Surrogate-model predictions for materials that may not exist (not calculations)

ML-r2SCAN shifted to the HSE06 gap run on ZnInAsSe (I212121, #24) finished: nc(589 nm) = 3.25
ML-r2SCAN+U shifted to the HSE06 gap run on RbCu5V3O13 (P-1, #2) finished: nc(589 nm) = 2.19
ML-r2SCAN shifted to the HSE06 gap run on CaSr2WN4 (P42/nnm, #134) finished: nc(589 nm) = 2.43
ML-r2SCAN+rVV10 shifted to the HSE06 gap run on SrSnSe2 (P21/m) finished: nc(589 nm) = 3.51
ML-r2SCAN shifted to the HSE06 gap run on Cu2MgSn3S8 (R-3m, #166) finished: nc(589 nm) = 3.24
ML-r2SCAN+rVV10 shifted to the HSE06 gap run on Rb3KTl2H6 (P-3m1, #164) finished: nc(589 nm) = 2.17
ML-r2SCAN shifted to the HSE06 gap with spin–orbit coupling run on Hf2Ni2CuSb (I-42d, #122) finished: nc(589 nm) = 4.54
ML-r2SCAN+rVV10 shifted to the HSE06 gap run on K5GeTe3As5 (Pnma, #62) finished: nc(589 nm) = 3.36
ML-r2SCAN shifted to the HSE06 gap run on K3RhO3 (Cmcm) finished: nc(589 nm) = 1.88
ML-r2SCAN+U shifted to the HSE06 gap run on FeS2O5 (Pbcn, #60) finished: nc(589 nm) = 1.83
ML-r2SCAN shifted to the HSE06 gap run on Ca3B2N4 (P21/c) finished: nc(589 nm) = 2.10
ML-r2SCAN+U shifted to the HSE06 gap run on CoPtF6 (R-3, #148) finished: nc(589 nm) = 1.91
ML-r2SCAN shifted to the HSE06 gap run on Yb2Zn2GeO7 (P-421m, #113) finished: nc(589 nm) = 1.81
ML-r2SCAN shifted to the HSE06 gap run on SrCuSi2O6 (P2) finished: nc(589 nm) = 1.68
ML-r2SCAN+rVV10 shifted to the HSE06 gap run on Cs2PtI4Cl2 (I4/mmm, #139) finished: nc(589 nm) = 2.58
ML-r2SCAN shifted to the HSE06 gap run on NaAs4F13 (I-4, #82) finished: nc(589 nm) = 1.54
ML-r2SCAN+rVV10 shifted to the HSE06 gap run on HRaBiCl6 (P312, #149) finished: nc(589 nm) = 1.87
ML-r2SCAN shifted to the HSE06 gap run on MgInPO (P2/c, #13) finished: nc(589 nm) = 2.99
ML-r2SCAN+rVV10 shifted to the HSE06 gap run on Na3Y2InTe8 (P1, #1) finished: nc(589 nm) = 3.46
ML-r2SCAN+U+rVV10 shifted to the HSE06 gap run on Ba3Ni2O5 (P4/nmm, #129) finished: nc(589 nm) = 2.22
ML-r2SCAN shifted to the HSE06 gap with spin–orbit coupling run on Fr2H2Se (R-3m, #166) finished: nc(589 nm) = 1.99
ML-r2SCAN+rVV10 shifted to the HSE06 gap run on Rb3Be2Al2Tl3Cl16 (R-3, #148) finished: nc(589 nm) = 1.80
ML-r2SCAN+rVV10 shifted to the HSE06 gap run on Nd2ZnSe4 (Pnma) finished: nc(589 nm) = 2.73
ML-r2SCAN shifted to the HSE06 gap with spin–orbit coupling run on Rb3Li6ScBi2Cl18 (R-3, #148) finished: nc(589 nm) = 1.85
ML-r2SCAN shifted to the HSE06 gap run on La6Mg5S2O20 (R3, #146) finished: nc(589 nm) = 1.95
ML-r2SCAN shifted to the HSE06 gap run on Ac2GdMg3I3O18 (P21/c, #14) finished: nc(589 nm) = 1.89
ML-r2SCAN+rVV10 shifted to the HSE06 gap run on Sb4O9 (R-3) finished: nc(589 nm) = 2.05
ML-r2SCAN shifted to the HSE06 gap run on BaSr5GaMoN7 (Pbca, #61) finished: nc(589 nm) = 2.50
ML-r2SCAN+rVV10 shifted to the HSE06 gap run on Ca3SiSb2PtSe11 (Cmc21, #36) finished: nc(589 nm) = 3.51
ML-r2SCAN+U shifted to the HSE06 gap run on TlV(ReO4)2 (R-3, #148) finished: nc(589 nm) = 2.22
ML-r2SCAN shifted to the HSE06 gap run on BiZnAsO (P4/nmm) finished: nc(589 nm) = 4.29
ML-r2SCAN shifted to the HSE06 gap run on BaScF5 (P4/mmm, #123) finished: nc(589 nm) = 1.57